Estimates, from a fitted model

Columns: ML-estimated band gap [eV]; ML-estimated Debye temperature [K]
Rb3Au1.54Bi0.46Cl9 | 1.97 136
SiS1.4O0.6 | 4.83 345
Cr0.9Mo0.1Br3 | 1.47 170
ScH4N2 | 4.04 475
HgSe0.21S0.79 | 0.85 154
SmSc0.98La0.02S3 | 1.93 326
Hg3AsIO4 | 2.63 160
Gd0.2Nd1.8O3 | 4.95 375
SrTl2HfSe4 (No. 15) | 1.40 162
KCd4Sb3 | 0.37 122
Nd2GeS5 | 2.35 296
GdGaAs2S8 | 2.40 232
Cu2MnH4S6 | 1.39 279
NiCaO2 | 2.73 529
Na2Nb4Se3.96Ge0.04O19 | 3.56 363
Sm2GeS5 | 2.34 294
Ba3Ag10B6I2O24 | 2.22 248
HgGa8Te4S9 | 2.42 234
Sr1.96Hg0.04BN2Cl | 3.50 270
Ca2As2Se5 | 1.55 222
AlSiTe3 | 1.50 190
Eu2.2B0.8Se4 | 1.33 196
Cs2Zn(GeO3)2 | 4.85 266
PbS0.61Se0.39 | 0.31 175